These calculated values have been blurred a little, so none is exact

Crystal	Symmetry	System	Method	Remark	Result
InP	-	S_P-V_P pair in charge state +2, zinc-blende	approximate r2SCAN	The guest and the vacancy have formal charges of one sign, so they may repel, and be kept together only by the definition	energy barrier for diffusion (excluding formation) (in all three dimensions) 2.32 eV
YOF	R-3m	mobile interstitial W [+2], rhombohedral	approximate r2SCAN	In r2SCAN the search met a form with two or more host atoms on other elements' sites, 3.1 eV under the path's top	migration energy (within the (0 0 1) plane) 4.34 eV
germanium	-	O interstitial paired with one P atom in place of a host Ge atom at nearest-neighbour distance	approximate HSE06	-	complex binding energy for total charge +1 0.6 eV
monoclinic HfO2	-	1NN complex of a single O interstitial with W at a site normally held by Hf	approximate HSE06	W_Hf–O_i(+2) is lower with its parts further apart	complex binding energy for total charge +2 -0.11 eV
monoclinic ZrO2	P21/c	nearest-neighbor pair of fluorine in place of one oxygen atom and aluminum at a zirconium site	approximate HSE06	-	pair binding energy for a Fermi level at mid-gap 0.33 eV
c-BAs	-	B vacancy	approximate HSE06	-	-2/-3 ionization level above the VBM 1.18 eV
wurtzite GaN	-	Li-on-Ga substitution as a nearest neighbour of one Be atom in place of a host Ga atom	approximate HSE06	-	fixed-charge binding energy (q = -2) -0.06 eV
SiC	-	Mn in interstitial configuration [+1], 4H	approximate r2SCAN	The lowest form's or the saddle's largest moves, in the smaller cell and then in HSE06, add up to over 0.8 Å, so HSE06's value is less sure; At the highest saddle the closed shell isn't the lowest electronic state; If the spin changes on the way, to 2 unpaired electrons, the barrier in r2SCAN in the smaller cell could be as low as 3.01 eV; If the spin changes on the way, to 4 unpaired electrons, the barrier in r2SCAN could be as low as 2.41 eV; If the spin changes on the way, to 4 unpaired electrons, the barrier in HSE06 could be as low as 2.28 eV	kinetic barrier to long-range diffusion (within the (0 0 1) plane) 4.05 eV
θ-Al2O3	-	Cr interstitial carrying total charge 0, unpaired electrons: 4	approximate r2SCAN	-	rate-limiting migration barrier (along [0 1 0]) 0.04 eV
zinc-blende AlAs	-	Be on Al's site next to Be on Al's site	approximate HSE06	-	stabilization energy of the pair in Be_Al(-1) + Be_Al(-1) → Be_Al–Be_Al(-2) -0.33 eV
beta-Ga2O3	C2/m	In at a site normally held by Ga adjacent to the V_Ga defect	approximate HSE06	In_Ga–v_Ga can rearrange into a lower defect	transition level for -1/-2 relative to the VBM 1.84 eV
crystalline InGaZnO4, with Ga and Zn ordered in rows	-	first-neighbour pair formed by a single F atom replacing O and the H_i defect	approximate HSE06	-	binding energy when E_F lies at the conduction band's bottom -0.2 eV
diamond cubic Si	Fd-3m	Sb in place of one Si atom next to Sb on the Si site	approximate HSE06	-	energy released by the reaction Sb_Si(+1) + Sb_Si(+1) → Sb_Si–Sb_Si(+2) -0.72 eV
SiGe, ordered as zinc blende (the real alloy is random)	-	interstitially diffusing Ga in the +1 charge state	approximate r2SCAN	-	migration enthalpy (in all three dimensions) 1.24 eV
HfZrO4	Pc	Ga_Hf-W_Hf complex, an ordered alloy	approximate HSE06	a level of Ga_Hf–W_Hf may be missing	association energy for Ga_Hf(-1) + W_Hf(0) → Ga_Hf–W_Hf(-1) 0.42 eV
diamond	-	Ge_C substitutional defect next to one S atom in place of a host C atom	approximate HSE06	-	binding energy of the neutral pair 0 eV